Estimates for ideal, clean interfaces

| compound | functional | remark | result |
|---|---|---|---|
| R-3m PdCoO2(01-12) on Fm-3m PbSe(110) | ML-predicted r2SCAN+rVV10 | this method failed a lab check: work of separation | work per unit area to separate the interface into two free surfaces 1.1 J m⁻² |
| TiSi<sub>2</sub>(001) (Fddd) on top of zinc-blende BeTe(100) | ML-predicted r2SCAN+rVV10 | this method failed a lab check: work of separation | work per unit area to separate the interface into two free surfaces 1.6 J m⁻² |
| cubic SnF<sub>3</sub>(110) on top of cubic PbS(110) | ML-predicted r2SCAN+rVV10 | - | work per unit area to separate the interface into two free surfaces 0.5 J m⁻² |
| Aem2 Ta3S2(010) on Pbcm CaNb2O4(010) | ML-predicted r2SCAN+rVV10 | this method failed a lab check: work of separation | work per unit area to separate the interface into two free surfaces 1 J m⁻² |
| tetragonal PrOCl(001) on top of tetragonal Cu<sub>2</sub>ZnSiTe<sub>4</sub>(001) | ML-predicted r2SCAN+rVV10 | - | work per unit area to separate the interface into two free surfaces 0.4 J m⁻² |
| tetragonal CsAgO(101) on top of tetragonal PtS(110) | ML-predicted r2SCAN+rVV10 | - | work per unit area to separate the interface into two free surfaces 1 J m⁻² |
| tetragonal TiAl(001) on top of cubic AlP(110) | ML-predicted r2SCAN+rVV10 | this method failed a lab check: work of separation | work per unit area to separate the interface into two free surfaces 3.2 J m⁻² |
| P63/mcm Y5Si3(0001) on R-3m KLaS2(0001) | ML-predicted r2SCAN+rVV10 | this method failed a lab check: work of separation | work per unit area to separate the interface into two free surfaces 1 J m⁻² |
| Hf(0001) on a Zr-terminated SrZrO<sub>3</sub>(101) substrate | ML-predicted r2SCAN+rVV10 | this method failed a lab check: a work of adhesion's change between two substrates | reversible work per unit area to separate the interface into two free surfaces 2 J m⁻² |
| orthorhombic Ca<sub>3</sub>SiO(001) on top of rhombohedral CuRhO<sub>2</sub>(10-14) | ML-predicted r2SCAN+rVV10 | - | work per unit area to separate the interface into two free surfaces 3.5 J m⁻² |
| R32 Ni3Se2(11-20) on P3m1 CuScS2(11-20) | ML-predicted r2SCAN+rVV10 | this method failed a lab check: work of separation | work per unit area to separate the interface into two free surfaces 1.7 J m⁻² |
| P42/mnm TaO2(100) on R-3m Sb2Te3(0001) | ML-predicted r2SCAN+rVV10 | this method failed a lab check: work of separation | work per unit area to separate the interface into two free surfaces 0.3 J m⁻² |